Rough figures, taken from calculations and perturbed at random.

Approximate r2SCAN (VASP, relaxed) puts the shift of the electron barrier for Sb_Ge at the a-Ti₀.₅₀(Si,Ge)0.50/Si₀.₅Ge₀.₅ contact (plane 4, site 5, 3 Ge + 1 Si neighbours, wide sample 6) at -0.38 eV.
For the shift of the electron barrier of Se for Si in the film (site 6, with 2 Ti, 2 Ge and 1 Si as neighbours) at a contact of amorphous Ti0.50(Si,Ge)0.50 on Si0.5Ge0.5, wide sample 6, approximate r2SCAN (VASP, relaxed) yields about -0.03 eV.
For B substituting for Si in atomic layer 2 of the interface between amorphous Ti₀.₃₃Si₀.₆₇ and Si (site 4, coordinated by 1 Ti and 4 Si, sample 1), we find the approximate HSE06 + SOC shift of the electron barrier to be 0.2 eV.
Within approximate HSE06 (VASP, unrelaxed), the shift of the electron barrier for C for Ge in plane 2 (site 5, with 3 Ge and 1 Si as neighbours) at a contact of amorphous Ti0.50(Si,Ge)0.50 on Si0.5Ge0.5, wide sample 9 comes to about 0.08 eV.
In the case of substitutional P on Ge site 7 (3 Ti, 1 Ge and 2 Si neighbors) in plane 1 of the amorphous Ti₀.₅₀(Si,Ge)0.50/Si₀.₅Ge₀.₅ contact (wide sample 2), the shift of the electron barrier from approximate HSE06 (VASP, unrelaxed) is about -0.06 eV.
For As for Si in plane 3 (site 4, with 4 Si as neighbours) at a contact of amorphous Ti0.50Si0.50 on Si, sample 26, the shift of the electron barrier at the approximate r2SCAN (Ansatz, unrelaxed, k points: 2) level of theory is about -0.12 eV.
The shift of the electron barrier for Se for Si in plane 2 (site 1, with 4 Si as neighbours) at a contact of amorphous Ti0.50Si0.50 on Si, sample 23, according to approximate r2SCAN (VASP, relaxed), is -0.20 eV.
Property: shift of the electron barrier; system: the Sn-doped a-Mo₀.₃₃Si₀.₆₇/Si contact (sample 2, dopant on Si site 3 in plane 3, with 4 Si neighbors); approximate r2SCAN (VASP, unrelaxed) value: 0.0 eV.
The entry for the Sn_Si defect at film site 9 of Si/a-Ti₀.₅₀Si₀.₅₀ interface sample 1 (coordination environment: 6 Ti, 3 Si) records the approximate r2SCAN (VASP, relaxed, spin orbit: False) shift of the electron barrier as -0.07 eV.
The approximate HSE06 + SOC data give the shift of the electron barrier for the Al_Si impurity at film site 1 in wide sample 9 of the Si/a-Ti₀.₅₀Si₀.₅₀ interface (local coordination 2 Ti + 2 Si) as about 0.02 eV.
The shift of the electron barrier for the a-Ti₀.₅₀(Si,Ge)0.50/Si₀.₅Ge₀.₅ junction with Si replaced by Se at site 1 of the amorphous layer (neighbors: 4 Ti + 3 Si, sample 4), according to approximate r2SCAN (VASP, relaxed), is about 0.0 eV.
Here the shift of the electron barrier for the Sb-doped a-Ti₀.₅₀Ge₀.₅₀/Ge contact (sample 1, dopant on Ge site 1 in plane 3, with 4 Ge neighbors) is given by approximate HSE06 + SOC as about -0.38 eV.
